Surrogate-model predictions

[ML-estimated HSE06] HfO2 [Pca21], Hf interstitial with an extra Fe atom between lattice sites as its nearest neighbour (remark: shallow levels aren't counted): (+4/+2) level measured from the valence band maximum = 3.7 eV
[ML-estimated HSE06] alpha-quartz SiO2, P at a site normally held by O paired with a vacant O site at nearest-neighbour distance: binding energy (positive if they attract) (P_O(0) + v_O(0) → P_O–v_O(0)) = 1.14 eV
[estimated HSE06] 4H-SiC, nearest-neighbor pair of a Pt atom occupying a Si site and an O atom occupying a C site: neutral binding energy = 4.04 eV
[estimated HSE06] wurtzite AlN, 1NN complex of the Mn-on-Al substitution with substitutional La on the Al site (remark: shallow levels aren't counted): ε(+2/+1) referenced to the valence band edge = 0.68 eV
[ML-estimated HSE06] Al2O3 [R-3c], Ru_int(0), corundum: diffusion barrier = 2.09 eV
[ML-predicted HSE06] cubic diamond (C), manganese atom occupying a carbon site paired with nitrogen on the carbon site (remark: shallow levels aren't counted): 0/-1 level, VBM-referenced = 4.61 eV